Estimates for ideal, clean interfaces

Crystal & Theory & Work of separation [J/m²] \\
\hline
cubic Pd3Sn(100)/monoclinic CuAl(001) interface & ML-estimated r2SCAN+rVV10 & 4.64 \\